Predictions of a model fitted to DFT for known or invented materials (not first-principles results).

Within ML-r2SCAN+rVV10, amorphous tantalum germanium aluminum oxide (Ge/(Ta+Ge+Al) = 0.2, Al/(Ta+Ge+Al) = 0.17) (remark: a learned potential made the glass) is found to have a ρ of 6.30 g cm⁻³.

CdSn3Se7 in R-3 was studied in ML-HSE06, where its formation energy from the elements equals -0.44 eV per atom.

Within ML-r2SCAN, HfRe<sub>6</sub>Ti<sub>3</sub>W<sub>2</sub> in P3m1, no. 156 is found to have a bulk modulus B of 279 GPa.

Within ML-r2SCAN, Ta6Mo5Pd in Immm is found to have a shear modulus μ of 95 GPa.

Nb<sub>5</sub>ScTi<sub>6</sub> in Immm, no. 71 was studied in ML-r2SCAN, where its formation energy from the elements equals 0.08 eV per atom.

AgCd<sub>2</sub>In<sub>2</sub>LiSe<sub>6</sub> in P-1, no. 2 was studied in ML-HSE06, where its predicted E<sub>g</sub> equals 1.52 eV.

Within ML-r2SCAN+D3, a-Ga–Ge–Se–S (7 at.% Ga, 14 at.% Ge, 31 at.% Se and 48 at.% S) (remark: a learned potential made the glass) is found to have an energy of formation per atom of -0.16 eV per atom.

Within an ML model of a learned potential, amorphous Si89Sr7Sb4 oxide is found to have a ρ of 2.42 g cm⁻³.

tetragonal MoO<sub>2</sub>(100) on rhombohedral Sb<sub>2</sub>Te<sub>2</sub>Se(0001) was studied in ML-r2SCAN+rVV10 (remark: this method failed a lab check), where its W<sub>sep</sub> equals 0.23 J m⁻².

Within ML-r2SCAN, CaF<sub>8</sub>Lu<sub>2</sub> in C2/m, no. 12 is found to have a formation energy from the elements of -3.92 eV per atom.

Within ML-r2SCAN+rVV10, LiZrSe2 in P-3m1 is found to have a plasma frequency ω<sub>p</sub> of 3.95 eV.

Interstitial Se (Se<sub>i</sub>) in CsSe<sub>3</sub>TbZn in Cmcm, no. 63 was studied in ML-r2SCAN+rVV10 with HSE06 band edges (remark: further charges may be stable; 4f levels left out), where its transition level ε(+1/0) measured from the VBM equals 0.42 eV.